{"formula": "Sc2VB6", "sg": "P6/mmm", "xc": "ML-r²SCAN", "minimum plasma energy ħω_p [eV]": 3.21}